Neural-network predictions for real and hypothetical materials (not first-principles results):

Crystal; Symmetry; Functional; Result
Pt3Ga5Si; No. 15; ML-r2SCAN; ωp,max 6.59 eV
Na6ZnBr6Cl2; No. 225; ML-r2SCAN shifted to the HSE06 gap + spin-orbit coupling; optical constant n at 589 nm 1.73